Estimated by a model fitted to DFT

ML-estimated HSE run on monoclinic HfO2 [P21/c], Mg on Hf's site next to interstitial O finished: binding energy of the complex for Mg_Hf⁻² + Oᵢ⁰ -> (Mg_Hf–Oᵢ)⁻² (energy cost of separating the pair) = 0.6 eV
ML-predicted HSE run on α-quartz GeO2 [P3121], B on Ge's site next to Zr on Ge's site (remark: shallow levels aren't counted) finished: (+1/0) thermodynamic transition level above the valence band edge = 0.79 eV
estimated HSE run on rock-salt MgO, complex formed by selenium replacing oxygen and zirconium replacing magnesium finished: binding energy of the complex for Se_O⁰ + Zr_Mg⁺¹ -> (Se_O–Zr_Mg)⁺¹ (energy cost of separating the pair) = 0.28 eV
ML-HSE run on zinc-blende GaAs [F4̄3m], complex formed by iron replacing gallium and a gallium antisite on the arsenic site (remark: shallow levels aren't counted) finished: (0/−1) thermodynamic transition level above the valence band edge = 0.5 eV
ML-estimated HSE run on β-Si₃N₄, Bᵢ diffusion, charge state +3 finished: migration barrier = 0.72 eV
ML-predicted HSE run on bixbyite In₂O₃, complex formed by silicon replacing indium and strontium replacing indium (remark: shallow levels aren't counted) finished: (+1/0) thermodynamic transition level above the valence band edge = 0.68 eV
ML-HSE run on β-Ga₂O₃ [C2/m], complex formed by tungsten replacing gallium and the carbon interstitial finished: binding energy of the complex for W_Ga⁺² + Cᵢ⁺¹ -> (W_Ga–Cᵢ)⁺³ (energy cost of separating the pair) = -0.56 eV
surrogate HSE run on tetragonal SnO, complex formed by carbon replacing oxygen and sulfur replacing oxygen (remark: shallow levels aren't counted) finished: (+1/0) thermodynamic transition level above the valence band edge = 0.19 eV
estimated HSE run on α-quartz SiO2 [P3221], Mg on Si's site next to P on O's site (remark: shallow levels aren't counted) finished: (−1/−2) thermodynamic transition level above the valence band edge = 5.56 eV
ML-HSE run on InGaZnO₄ [P2/m], complex formed by boron replacing zinc and lithium replacing zinc, ordered alloy (remark: shallow levels aren't counted) finished: (+1/0) thermodynamic transition level above the valence band edge = 0.42 eV
ML-estimated HSE run on wurtzite AlN [P6₃mc], complex formed by sodium replacing aluminum and the nitrogen self-interstitial finished: binding energy of the complex for Fermi energy at the conduction band edge (energy cost of separating the pair) = -1.94 eV
ML-HSE run on Si-I, complex formed by silver on a lattice site and gallium on a lattice site finished: binding energy of the complex for neutral defects (energy cost of separating the pair) = 1.33 eV
ML-predicted HSE run on hexagonal GaN, complex formed by yttrium replacing gallium and the carbon interstitial finished: binding energy of the complex for Y_Ga⁰ + Cᵢ⁺¹ -> (Y_Ga–Cᵢ)⁺¹ (energy cost of separating the pair) = 0.31 eV
ML-estimated HSE run on hafnon (HfSiO₄), complex formed by molybdenum replacing silicon and nitrogen replacing oxygen (remark: shallow levels aren't counted) finished: (+2/+1) thermodynamic transition level above the valence band edge = 0.88 eV
ML-estimated HSE run on diamond-cubic Ge [Fd3̄m], complex formed by gallium on a lattice site and lithium on a lattice site (remark: shallow levels aren't counted) finished: (−1/−2) thermodynamic transition level above the valence band edge = 0.26 eV
ML-predicted HSE run on α-Al₂O₃, complex formed by gallium replacing aluminum and the nickel interstitial finished: binding energy of the complex for Ga_Al⁰ + Niᵢ⁰ -> (Ga_Al–Niᵢ)⁰ (energy cost of separating the pair) = 0.32 eV
ML-estimated HSE run on HfZrO4 [Pc], W on Zr's site next to interstitial Co, an ordered alloy (remark: shallow levels aren't counted) finished: (−4/−5) thermodynamic transition level above the valence band edge = 5.51 eV
ML-HSE run on 4H-SiC [P63mc], Pd on Si's site next to Sn on Si's site (remark: shallow levels aren't counted) finished: (0/−1) thermodynamic transition level above the valence band edge = 1.19 eV
estimated HSE run on wurtzite ZnO, complex formed by selenium replacing oxygen and tin replacing zinc (remark: shallow levels aren't counted) finished: (+2/+1) thermodynamic transition level above the valence band edge = 2.34 eV
estimated HSE run on zinc-blende AlAs, complex formed by iron replacing aluminum and zinc replacing aluminum finished: binding energy of the complex for Fermi energy at mid-gap (energy cost of separating the pair) = 0.03 eV
ML-predicted r²SCAN run on ZrO2 [P42/nmc], Au migration by the interstitial mechanism, tetragonal, charge +3 finished: migration barrier = 1.99 eV
estimated r²SCAN run on rutile TiO₂, diffusion of the P_O-Va_O complex, charge state +1 finished: migration barrier = 1.67 eV
ML-HSE run on sinoite (Si₂N₂O), complex formed by tungsten replacing silicon and the cobalt interstitial (remark: shallow levels aren't counted) finished: (+1/0) thermodynamic transition level above the valence band edge = 4.01 eV
ML-HSE run on fluorite CaF₂, complex formed by carbon replacing fluorine and a vacant calcium site (remark: shallow levels aren't counted) finished: (−2/−3) thermodynamic transition level above the valence band edge = 6.53 eV
surrogate HSE run on hexagonal La₂O₃ [P3̄m1], complex formed by cadmium replacing lanthanum and the copper interstitial finished: binding energy of the complex for Cd_La⁻³ + Cuᵢ⁻¹ -> (Cd_La–Cuᵢ)⁻⁴ (energy cost of separating the pair) = 0.28 eV